# Properties predicted by machine learning for known or invented materials (not calculations)

According to ML-r²SCAN, neutral V_{B} in Sc2RuIr5B2 (P4/mbm, No. 127) (under boron-rich conditions) has a change of net moment of 0.01 μB.
According to ML-r2SCAN+rVV10, a neutral P vacancy in Cu3P11 (Cm) (P-rich) has a change of net moment of 1.03 μB.
At the ML-r²SCAN level, neutral V_{Se} in Y2C3Se (C2/m, No. 12) (under selenium-rich conditions) shows a change of net moment of 0.00 μB.
At the ML-r²SCAN level, neutral V_{O} in pyrochlore lanthanum stannate (under oxygen-rich conditions) shows a change of net moment of 0.00 μB.
At the ML-r²SCAN level, a neutral Se vacancy in Ta9Nb6Te8Se12 (C2/m) (Se-rich) shows a change of net moment of 0.00 μB.
At the ML-r²SCAN level, neutral V_{Bi} in Bi2MoO6 (C2/c, No. 15) (under bismuth-rich conditions) shows a change of net moment of 1.03 μB.
According to ML-r²SCAN, neutral V_{Si} in Si6Zn7 (R-3m, No. 166) (under silicon-rich conditions) has a change of net moment of -0.01 μB.
According to ML-r²SCAN, neutral V_{O} in CdLa2O4 (Fd-3m, No. 227) (under oxygen-rich conditions) has a change of net moment of 0.00 μB.
According to ML-r²SCAN, neutral V_{O} in copper(II) titanate (CuTiO3) (P4mm, No. 99) (under oxygen-rich conditions) has a change of net moment of 0.02 μB.
According to ML-r²SCAN, neutral V_{Se} in Mg2SeS (R-3m, No. 166) (under selenium-rich conditions) has a change of net moment of 0.00 μB.
According to ML-r2SCAN+U, neutral V_{O} in Sc4BSb7O24 (P1, No. 1) (under oxygen-rich conditions) has a change of net moment of 0.00 μB.
According to ML-r²SCAN, neutral V_{Co} in Co3Si (Pm-3n, No. 223) (under cobalt-rich conditions) has a change of net moment of -1.69 μB.
According to ML-r²SCAN, neutral V_{N} in Ca2ZnWN4 (Pmn21, No. 31) (under nitrogen-rich conditions) has a change of net moment of 1.03 μB.
According to ML-r²SCAN, a neutral Nb vacancy in Ti2Nb10Si3O35 (I222) (Nb-rich) has a change of net moment of 1.06 μB.
According to ML-r²SCAN, neutral V_{Lu} in LuBi7Sb8O32 (C2, No. 5) (under lutetium-rich conditions) has a change of net moment of 1.27 μB.
At the ML-r²SCAN level, a neutral Ti vacancy in TiB (Fm-3m) (Ti-rich) shows a change of net moment of -0.01 μB.
According to ML-r²SCAN, a neutral Al vacancy in AlGa2S4 (I-4) (Al-rich) has a change of net moment of -0.06 μB.
At the ML-r²SCAN level, neutral V_{Ge} in TiTaGe (P-62m, No. 189) (under germanium-rich conditions) shows a change of net moment of 0.00 μB.
At the ML-r2SCAN+U level, neutral V_{Mg} in Mg7NiO8 (P4/mmm, No. 123) (under magnesium-rich conditions) shows a change of net moment of 1.83 μB.
At the ML-r²SCAN level, neutral V_{Ti} in LaYTaTiAu3 (P4/mmm, No. 123) (under titanium-rich conditions) shows a change of net moment of 1.15 μB.
According to ML-r²SCAN, neutral V_{Bi} in B6Bi (R-3m, No. 166) (under bismuth-rich conditions) has a change of net moment of 0.72 μB.
At the ML-r²SCAN level, neutral V_{Pd} in Au2Pd2O7 (Fd-3m, No. 227) (under palladium-rich conditions) shows a change of net moment of 0.44 μB.
According to ML-r²SCAN, a neutral O vacancy in Fe7YO12 (P1) (O-rich) has a change of net moment of -0.03 μB.
According to ML-r²SCAN, neutral V_{Ga} in Ta3Ga3C (Fd-3m, No. 227) (under gallium-rich conditions) has a change of net moment of 0.00 μB.
At the ML-r²SCAN level, neutral V_{Sn} in ScZn11Sn5Pt2 (P4/mmm, No. 123) (under tin-rich conditions) shows a change of net moment of 0.00 μB.
At the ML-r²SCAN level, a neutral Zr vacancy in Zr5CuSn3 (P63/mcm) (Zr-rich) shows a change of net moment of 0.00 μB.
At the ML-r2SCAN+rVV10 level, neutral V_{Se} in As8Se9S3 (P-1, No. 2) (under selenium-rich conditions) shows a change of net moment of 0.00 μB.
At the ML-r2SCAN+U level, neutral V_{Cr} in Cu2CrO4 (I41/amd, No. 141) (under chromium-rich conditions) shows a change of net moment of 1.97 μB.
According to ML-r²SCAN, a neutral Al vacancy in Zr4AlN3 (P63/mmc) (Al-rich) has a change of net moment of -0.01 μB.
According to ML-r²SCAN, a neutral Co vacancy in HfCoSi (Pnma) (Co-rich) has a change of net moment of -0.67 μB.
At the ML-r²SCAN level, a neutral Ga vacancy in Zr5Ga3C (Im-3m) (Ga-rich) shows a change of net moment of 0.00 μB.
According to ML-r²SCAN, neutral V_{Ni} in Ni2Pt3 (P-3m1, No. 164) (under nickel-rich conditions) has a change of net moment of -0.34 μB.